Q: What does ML-r²SCAN give for Sr2Cu9Ni3Sn3Rh2 in C2/m?
A: The ħω of the lowest plasmon is 12.5 eV.

Task: estimate the ML-r²SCAN result for PtRh₂V in Amm2, no. 38.
Answer: ħω of the lowest plasmon 10.6 eV

Task: estimate the ML-r²SCAN result for Ba2Cu4AlSi3 in P-4m2.
Answer: ħω of the lowest plasmon 12.6 eV

Q: What does ML-r²SCAN+rVV10 give for Y₂SbS in P3̄m1, no. 164?
A: The ħω of the lowest plasmon is 16.2 eV.

Q: What does ML-r²SCAN give for Au₂PdHo₈ in C2/m, no. 12?
A: The ħω of the lowest plasmon is 12.5 eV.

Q: What does ML-r²SCAN give for SnGa₂Zr₂ in P4/mbm, no. 127?
A: The ħω of the lowest plasmon is 15.9 eV.

Task: estimate the ML-r²SCAN result for Pd₅CoFe₆ in Immm, no. 71.
Answer: ħω of the lowest plasmon 10.3 eV

Task: estimate the ML-r²SCAN result for AuNi₂CuZn₁₂Sc in Cm, no. 8.
Answer: ħω of the lowest plasmon 12.6 eV

Q: What does ML-r²SCAN give for Sn₂CuPd₆ in P6̄2m, no. 189?
A: The ħω of the lowest plasmon is 13.3 eV.

Task: estimate the ML-r²SCAN result for CuAu₅ in C2/m, no. 12.
Answer: ħω of the lowest plasmon 20.3 eV

Q: What does ML-r²SCAN give for ScZr5Mg2 in Pbam?
A: The ħω of the lowest plasmon is 14.9 eV.

Q: What does ML-r²SCAN give for YV4P4 in P4/mmm?
A: The ħω of the lowest plasmon is 19.6 eV.

Q: What does ML-r²SCAN give for K₂Sr in C2/m, no. 12?
A: The ħω of the lowest plasmon is 3.0 eV.

Q: What does ML-r²SCAN give for Y₂PuGa₄B₂Rh₈ in Immm, no. 71?
A: The ħω of the lowest plasmon is 15.0 eV.

Q: What does ML-r²SCAN give for MgSi3 in Pm-3m?
A: The ħω of the lowest plasmon is 16.9 eV.

Q: What does ML-r²SCAN give for Mn₅W₂SiB₂ in P4/mbm, no. 127?
A: The ħω of the lowest plasmon is 22.9 eV.